Estimates, from a fitted model

For each compound: ML-estimated formation enthalpy [eV/atom]; ML-estimated volume per atom [Å³]
PuSe₂: -1.6, 23.3
U2Si3Sn2Te8: -0.52, 30.3
PoC: 0.62, 23.5
U₂In₂Co₂O₁₁: -2.4, 12.47
SrPuO3: -3.4, 15.48
Mg₃Po₂: -0.51, 28.2
UPbO4: -2.7, 15.38